# Machine-learning estimates for materials that may not exist

With ML-HSE06 + SOC, we obtain for Al0.125Ga0.875As0.5625Sb0.4375/Al0.1875Ga0.8125As0.3125P0.6875 on AlP(001) (remark: this method failed a lab check) an electron barrier from Al₀.₁₂₅Ga₀.₈₇₅As₀.₅₆₂₅Sb₀.₄₃₇₅ into Al₀.₁₈₇₅Ga₀.₈₁₂₅As₀.₃₁₂₅P₀.₆₈₇₅ of 0.2 eV.
With ML-r²SCAN, we obtain for a (2 0 -1) slab of Ba₃Ca₃Zn₄Sn₇Pd₄ in Cm a surface energy γ of 0.7 J/m².
With ML-r2SCAN with HSE06 band edges, we obtain for MoRh₃ in contact with 4H-SiC(000-1) (remark: this method failed a lab check) a Schottky barrier height for electrons of 1.2 eV.
With ML-r²SCAN, we obtain for a (0 1 0) slab of silver copper chloride Ag₂Cu₃Cl₈ in P-1 an ionization energy of 6.7 eV.
With ML-r²SCAN, we obtain for the palladium telluride Pd₂Te₇ in R-3 a bulk modulus K of 51 GPa.
With ML-r2SCAN+rVV10 with HSE06 band edges, we obtain for C2/m As2Te3(100) on C2/c BiVO4(110) a hole barrier from As₂Te₃ into BiVO₄ of 1.6 eV.
Calculations on Cd9Ga6H6C13S30 in P-1 with ML-r²SCAN (remark: without LO-TO splitting) yield a highest-frequency Γ mode without LO–TO splitting of 2730 cm-1.
Calculations on non-crystalline Si₀.₅₃Al₀.₂₄Sc₀.₂₃OxNy (N/(N+O) = 0.5) with ML-r2SCAN+rVV10 (remark: a learned potential made the glass) yield a mass per unit volume of 3.1 g/cm^3.